Estimates, from a fitted model

ML-estimated highest phonon frequency [cm^-1]:
Dy3Sb4Au3 is 186
Sr2ZrO4 is 657
BeAl1.9917Cr0.0067Fe0.0005Cu0.0011O4 is 900
Ta3SiO6 is 901
Cr0.8Co0.2GeTe3 is 298
Ba2H8IrO8 (P21/c) is 3307
Hg2AsI2 is 221
BeIn2O4 is 810
FNZr is 678
Sn0.7Zr0.3SiO4 is 1032
SmFeS3 is 358
KAgGe2 is 322
Ca3BiF9 is 462
ErAl2C2 is 688
Pm2Y2FeSnO9 is 691
CrH2O2 is 3275